Estimates, from a fitted model

Columns: ML-estimated elastic constant c12 [GPa]; ML-estimated volume per atom [Å³]; ML-estimated formation enthalpy [eV/atom]; ML-estimated melting point T_m [K]
Nb0.3Mo0.7 (No. 229): 150 16.22 -0.10 2600